Rough figures, taken from calculations and perturbed at random

## polar orthorhombic HfO2, F_O-Mg_Hf complex
approximate HSE06 results
binding energy (positive if they attract) (Fermi level at the conduction band's bottom): 0.5 eV